ML estimates for possibly hypothetical materials

Ga2SnO4 (gallium tin oxide) in Ama2, No. 40 by ML-r²SCAN => cohesion energy calculated with SO coupling 4.64 eV per atom